Surrogate-model predictions

Compound, Case, Theory, Migration barrier [eV]
polar orthorhombic HfO₂, "diffusion of the P_O-V_O complex, -1 charge state", estimated r2SCAN, 2.78
zinc-blende GaAs, "diffusion of the C_As-V_As complex, -2 charge state", estimated r2SCAN, 2.37